crystal & symmetry & method & bandgap pressure coefficient α$_{P}$ [meV/GPa] \\
\hline
SnP$_{2}$S$_{4}$ & P2$_{1}$/c & ML-r²SCAN & -144 \\
sodium oxide (Na$_{2}$O$_{2}$) & C2/m & ML-r²SCAN & 59 \\
MgMnTeO$_{6}$ & P2$_{1}$/m & ML-r2SCAN+U & 24 \\
YMnBiO6 & Cc & ML-r2SCAN+U & 17 \\
CoTeO$_{3}$ & Pnma & ML-r2SCAN+U & -5 \\
SrGeSe2 & Pa-3 & ML-r2SCAN+rVV10 & -36 \\
CuCd$_{2}$BS$_{4}$ & I$\bar{4}$ & ML-r2SCAN+rVV10 & 57 \\
Cd2SnSi3O10 & P21 & ML-r²SCAN & 49 \\
SrMgOS & P21 & ML-r²SCAN & 59 \\
silver chromium zirconium sulfide (AgCrZrS$_{4}$) & Cm & ML-r²SCAN & -37 \\
lead tin tungsten oxide (Pb$_{2}$SnWO$_{6}$) & R3 & ML-r²SCAN & -35 \\
BaMnGe$_{4}$O$_{9}$ & C222 & ML-r2SCAN+U & -15 \\